amorphous As$_{4}$S$_{76}$Te$_{20}$ was studied in ML-r2SCAN+rVV10 (remark: a learned potential made the glass), where its formation energy per atom (E$_{form}$) equals 0.12 eV/atom.
amorphous Te$_{36}$Ag$_{3}$S$_{61}$ was studied in ML-r2SCAN+rVV10 (remark: a learned potential made the glass), where its formation energy per atom (E$_{form}$) equals 0.12 eV/atom.